Neural-network predictions (not calculations).

Compound, Symmetry, System, Method, Heat of solution from its element [eV]
Ag, P63/mmc, dilute Mn solute, ML-DFT (r2SCAN), 0.23